non-crystalline BaO-Al2O3-La2O3 (23.2 mol% Al2O3 and 9.3 mol% La2O3, balance BaO) / ML-r2SCAN+rVV10 (remark: a learned potential made the glass) / modulus of elasticity in tension 56 GPa
Ag2MgSiSe3O (space group Pc), neutral O monovacancy, in the oxygen-rich limit / ML-r²SCAN / defect formation energy 4.4 eV
Pt9ZnAl2 (space group P4/mmm) / ML-r²SCAN / shear modulus G 91 GPa
monolayer MoSi2N4 on ZrTe2 / ML-r2SCAN+rVV10 / unrelaxed separation energy per unit area 0.3 J/m^2
Fm-3m SrF2(111) on R-3 ZnSnF6(01-12) / ML-r2SCAN+rVV10 (remark: this method failed a lab check) / work of separation W_sep 0.5 J/m^2
TaAs (space group P31m), (10-10) face / ML-r²SCAN / electron work function 4.6 eV
MgHgS2 (space group R3m), (11-20) face / ML-r2SCAN+rVV10 / ionization potential 6.1 eV
Na3BO3 (space group P4/mmm), Be on the B site / ML-r2SCAN with HSE06 band edges (remark: further charges may be stable) / ε(-/0) − Ev 2.0 eV